Formula  Symmetry  Case  Theory  Remark  Result
LaGa2Ni3AgRh  Pmm2  -  ML-r²SCAN  -  compression modulus 126 GPa
Ti2BiC  P63/mmc  (11-20) surface  ML-r²SCAN  -  electron work function 3.53 eV
La3SmTe8Br4O20  P63/mmc  -  ML-HSE06  -  high-frequency dielectric constant ε_∞ 4.14
amorphous Si67La33 oxynitride with 5% N  -  -  ML-r²SCAN  a learned potential made the glass  predicted band gap including tail states 4.03 eV
CaSb4Te7  P-3m1  Sn(Sb)  an ML model of the study of a defect (r2SCAN+rVV10, against HSE06's band edges)  further charges may be stable  defect formation energy at mid-gap under the most favorable growth conditions -0.27 eV
Sr0.5Pb0.5HfO3/AgNbO3 on LaAl0.25In0.75O3(001)  -  -  an ML model of a dielectric-dependent hybrid + spin-orbit coupling  this method failed a lab check  CBO (AgNbO3 − Sr0.5Pb0.5HfO3) -2.04 eV
V2Zn3Cd6Ag6S17  Cc  at 300 K  ML-r2SCAN+rVV10  -  lattice thermal conductivity κ_l in the absence of isotopic disorder 0.60 W/m-K
amorphous Si84Hf16 oxynitride with 14% N  -  -  ML-r2SCAN+rVV10  a learned potential made the glass  formation energy per atom -2.74 eV per atom
amorphous Zn66S23B11 oxide  -  -  ML-r²SCAN  a learned potential made the glass  static relative permittivity ε_r 9.5
BeBAlGeN4  Pc  (010)-oriented surface  ML-r²SCAN  -  surface energy σ 1.93 J/m2
BaAl4O7  Pnma  Si(Al)  ML-HSE06  further charges may be stable  donor level (0/1+) above E_v 5.89 eV
RbLiMgBr2Cl2  Pmc21  -  ML-r²SCAN  -  Tr(κ_L)/3 of the isotopically pure material at 300 K (BTE, r2SCAN functional) 0.75 W/m-K